Machine-learning estimates for possibly hypothetical materials:

Compound	Method	Remark	Formation energy [eV/atom]
a-CoTiBP (atomic ratio Co:Ti:B:P = 82:7:4:7)	ML-r2SCAN	a learned potential made the glass	-0.03
a-InB (atomic ratio In:B = 65:35)	ML-r2SCAN	a learned potential made the glass	0.15
melt-quenched amorphous In–Sn–O (36.7 at.% In, 2.8 at.% Sn and 60.6 at.% O)	ML-r²SCAN+rVV10	a learned potential made the glass	-1.77
amorphous C65B35 at 2.624 g/cm³	ML-r²SCAN+rVV10	a learned potential made the glass	0.46
amorphous Si59Co21In13Al7 oxide	ML-r²SCAN+rVV10	a learned potential made the glass	-2.65
melt-quenched amorphous PTeS (atomic ratio P:Te:S = 75:10:15)	ML-r²SCAN+rVV10	a learned potential made the glass	0.04
melt-quenched amorphous Si–Zr–O–N (31.5 at.% Si, 5.6 at.% Zr, 40.9 at.% O and 22 at.% N)	ML-r²SCAN+rVV10	a learned potential made the glass	-2.30
melt-quenched amorphous WCoP (atomic ratio W:Co:P = 40:7:53)	ML-r2SCAN	a learned potential made the glass	-0.12
amorphous C67H17Si11N5 at 1.987 g/cm³	ML-r²SCAN+rVV10	a learned potential made the glass	0.27
melt-quenched amorphous LaAsS (atomic ratio La:As:S = 71:14:15)	ML-r²SCAN+rVV10	a learned potential made the glass	-0.98
melt-quenched amorphous La–Si–Al–O–N (19.5 at.% La, 14 at.% Si, 5.5 at.% Al, 51.8 at.% O and 9.1 at.% N)	ML-r²SCAN+rVV10	a learned potential made the glass	-3.16
amorphous Ge61Se19Hf20	ML-r²SCAN+rVV10	a learned potential made the glass	-0.32
melt-quenched amorphous ZnZrSe (atomic ratio Zn:Zr:Se = 45:45:10)	ML-r²SCAN+rVV10	a learned potential made the glass	-0.40
melt-quenched amorphous TaTeS (atomic ratio Ta:Te:S = 49:4:47)	ML-r²SCAN+rVV10	a learned potential made the glass	-0.76
melt-quenched amorphous Hf–Zr–Ta–O (13.1 at.% Hf, 10.2 at.% Zr, 8.6 at.% Ta and 68.1 at.% O)	ML-r²SCAN+rVV10	a learned potential made the glass	-3.50
melt-quenched amorphous WAsS (atomic ratio W:As:S = 21:12:67)	ML-r²SCAN+rVV10	a learned potential made the glass	-0.37
amorphous Ti61B33Si6	ML-r2SCAN	a learned potential made the glass	-0.41
melt-quenched amorphous Zr–Mg–Ge–O (24.3 at.% Zr, 8.7 at.% Mg, 3.3 at.% Ge and 63.8 at.% O)	ML-r²SCAN+rVV10	a learned potential made the glass	-3.36
melt-quenched amorphous Ge–Sn–Al–O (24.7 at.% Ge, 6.4 at.% Sn, 2.7 at.% Al and 66.2 at.% O)	ML-r²SCAN+rVV10	a learned potential made the glass	-1.79
amorphous Al19Sn10Se71	ML-r²SCAN+rVV10	a learned potential made the glass	-0.46
melt-quenched amorphous TaSbPSe (atomic ratio Ta:Sb:P:Se = 7:27:13:53)	ML-r²SCAN+rVV10	a learned potential made the glass	-0.23
melt-quenched amorphous C:H (68 at.% C and 32 at.% H, density 2.332 g/cm³)	ML-r²SCAN+rVV10	a learned potential made the glass	0.30
melt-quenched amorphous Hf–Si–La–Al–O (17.87 at.% Hf, 10.31 at.% Si, 5.5 at.% La, 0.69 at.% Al and 65.64 at.% O)	ML-r²SCAN+rVV10	a learned potential made the glass	-3.50
melt-quenched amorphous TiSiBC (atomic ratio Ti:Si:B:C = 11:8:74:7)	ML-r2SCAN	a learned potential made the glass	-0.08
melt-quenched amorphous Si–P–B–O (22.1 at.% Si, 6.3 at.% P, 4.6 at.% B and 66.9 at.% O)	ML-r²SCAN+rVV10	a learned potential made the glass	-2.76
melt-quenched amorphous Sr–Al–Si–O (18 at.% Sr, 15.5 at.% Al, 8.4 at.% Si and 58.1 at.% O)	ML-r²SCAN+rVV10	a learned potential made the glass	-3.25
melt-quenched amorphous Hf–Si–Y–O (15 at.% Hf, 14 at.% Si, 5.1 at.% Y and 65.8 at.% O)	ML-r²SCAN+rVV10	a learned potential made the glass	-3.42
melt-quenched amorphous SiC0.176 (density 2.503 g/cm³)	ML-r²SCAN+rVV10	a learned potential made the glass	0.27
melt-quenched amorphous Al–Hf–Si–O–N (19.6 at.% Al, 14.3 at.% Hf, 3.8 at.% Si, 56.1 at.% O and 6.2 at.% N)	ML-r²SCAN+rVV10	a learned potential made the glass	-3.18
amorphous Nb78Mg22 oxide	ML-r²SCAN+rVV10	a learned potential made the glass	-2.88
a-CoCaSi (atomic ratio Co:Ca:Si = 55:28:17)	ML-r2SCAN	a learned potential made the glass	-0.06
melt-quenched amorphous FeGe3	ML-r2SCAN	a learned potential made the glass	0.29